Estimates, from a fitted model

For each compound: ML-estimated hardness [GPa]; ML-estimated Debye temperature θ_D [K]; ML-estimated compression modulus [gigapascals]; ML-estimated Young's modulus [GPa]; ML-estimated atomic volume [Å³/atom]
CCo$_2$Si$_2$Tm$_2$ is 8.1 386 147 198 14.96
Re$_3$O$_2$N is 16.2 417 330 349 11.11
Os$_{0.96}$Fe$_{0.04}$Sb$_{0.57}$Sn$_{1.35}$ is 5.9 275 135 172 20.8
PtSn$_{0.765}$Ge$_{0.085}$Sb$_{0.12}$Bi$_{0.035}$ is 5.8 213 145 121 19.43
NiAsIr is 2.91 298 201 171 13.19
NbIr0.2325C0.6975 is 9.5 486 271 343 12.57
Ag$_8$SeO$_6$ is 1.45 181 67 37.2 15.15
Zr$_{0.88}$Ti$_{0.12}$B$_2$ is 22.5 946 236 516 10.06
Cu2ErIn2 is 3.19 244 86 92 19.41
SmTe$_{10}$Os$_2$ is 2.26 179 47.6 62 28.6
Tl2Ga6Sn3Te14 is 1.65 165 24.5 36.3 32.4
Gd2WO12Se3 is 3.73 306 70 80 13.64
Ru$_{0.4}$Zr$_{0.6}$C is 15.3 589 251 338 11.74
MoCeCuSe$_3$ is 3.01 232 66 81 21.9
Sc$_2$BO [P6$_3$/mmc, No. 194] is 10.8 686 151 236 12.68
Ta0.75Nb0.25C0.94 is 16.2 623 333 498 11.03
InSnRh$_2$ is 4.64 282 167 153 16.38
Zr4AlC3 is 7.8 599 160 280 15.07
Mg3Ga2Si6O18 is 11.1 687 151 188 11.57
RuPb is 3.22 211 108 126 20.1
Ta$_{0.06}$Nb$_{0.94}$C is 18.2 768 303 479 11.03
BaErCoS$_3$ is 3.07 268 57 82 22.8
Yb$_2$Sn$_2$S$_7$ is 3.13 260 57 70 22.5
Fe$_2$Zn$_3$CdAg$_2$O$_8$ is 5.1 338 132 98 12.63
KMg2P3Cu2O12 is 8.5 491 69 112 11.96
Sn$_{0.85}$Bi$_{0.035}$Sb$_{0.096}$As$_{0.024}$Pt is 5.7 216 143 121 19.59
AgB3 is 13.8 539 132 194 10.15
Er5CuAu3 is 3.47 190 85 81 22.7
LuRhB4 is 19.7 575 223 351 9.87
VNO is 9.4 542 119 156 11.26
Ti$_2$Al$_{0.9}$Sn$_{0.1}$C is 5.2 675 142 259 13.97
NaCu$_2$H$_3$Se$_2$O$_{10}$ [C2/m, No. 12] is 3.56 362 48.2 65 10.98